Rough figures, taken from calculations and perturbed at random.

With exchange and correlation described by approximate DFT-r2SCAN, the E_seg (relative to bulk GaN) for the In0.25Ga0.75N/GaN(0001) heterojunction with an interfacial As_N defect (2.85×10¹⁴ cm⁻²) is -0.42 eV.
Using approximate DFT-r2SCAN, we find that the upper limit of the migration energy for three-dimensional diffusion for potassium interstitial migration in zircon-type HfSiO4 (q=+1) is about 2.37 eV.
In the case of a complex of a nitrogen-on-boron antisite defect and nitrogen-site oxygen in hexagonal BN, the acceptor level (0/−1) above E_v from approximate PBE0 is 4.47 eV.
Applied to Zn in place of Ge or Si at the interface of Si0.5Ge0.5 on Si(111) (1.95×10¹⁴ per cm²) (remark: the alloy is an ordered stand-in), approximate DFT-HSE06 gives the ΔE (substituting for Si in bulk Si0.5Ge0.5, relative to the main interface site) as -0.1 eV.
The approximate HSE06 + SOC number for the conduction-band edge of AlP above that of GaAs0.1875P0.8125 of the interface of GaAs1−xPx (x = 0.8125) with AlP on GaP(001) is -0.51 eV.
When TiSi deposited on GaP(110) (remark: this method failed a lab check: a barrier's change between two contacts on one III–V crystal; this method failed a lab check: a barrier's change between two nitrides or other such compounds on Si or Ge) is treated with approximate r2SCAN with HSE06 band edges, the n-SBH is about 1.31 eV.
